Formula, Space group, Case, Theory, Remark, Result
monoclinic TaNi₂Se₂S, No. 11, -, ML-r2SCAN+rVV10, -, lowest plasmon energy 20.3 eV
tetragonal cesium octafluororhenate(VII) (CsReF₈), No. 129, -, ML-DFT (r2SCAN), -, zero-point energy 56.3 meV/atom
orthorhombic YCo₄Si₂, No. 58, "neutral V_Co, Co-rich regime", ML-DFT (r2SCAN), -, change in net magnetic moment -0.64 μ_B
tetragonal Mg₂PtAl₄Ge₂, No. 139, -, ML-DFT (r2SCAN), -, reflectance at 633 nm 48.8 %
tetragonal Ti₂HfO₆, No. 136, -, ML-DFT (r2SCAN), -, n-type DOS effective mass 4.3 m_0
monoclinic CaLa₈Ir₄, No. 12, -, ML-DFT (r2SCAN), -, estimated SOC-corrected band gap 0.00 eV
SrCoGe2O6, C2/c, -, ML-hybrid DFT (HSE06), -, R (below E_g) 0.087
Tl2MnHf2S6, C2/m, -, ML-r2SCAN+rVV10 shifted to the HSE06 gap, -, index of refraction at 589 nm 3.04
tetragonal NaNb₂W₄Bi₂, No. 139, -, ML-DFT (r2SCAN), -, energy of cohesion 5.58 eV/atom
orthorhombic LaRhPbAs, No. 67, -, ML-r2SCAN+rVV10, -, reflectance at 450 nm 45.5 %
rhombohedral RbBi(SO₄)₂, No. 148, -, ML-DFT (r2SCAN), -, electron m* (∥ c) 3.4 m_0
cubic GaBe, No. 221, -, ML-DFT (r2SCAN), -, Debye temperature from the mean phonon frequency 459 K
tetragonal MgCdTe₂, No. 122, Cu_Mg, ML-hybrid DFT (HSE06), further charges may be stable, (0/1+) thermodynamic transition level below the conduction band edge 2.34 eV
monoclinic Sn₂S₅, No. 9, 300 K, ML-r2SCAN+rVV10, -, isochoric heat capacity Cv 1.48 MJ/(m³ K)
monoclinic Cu₇Ag₃As₂Pd₂₄, No. 12, -, ML-DFT (r2SCAN), -, interband ε_2 averaged over 800–2500 nm 52.8
rhombohedral Li₃BaIrH₆, No. 166, -, ML-DFT (r2SCAN), -, electron mass m* in the basal (ab) plane 0.68 m_0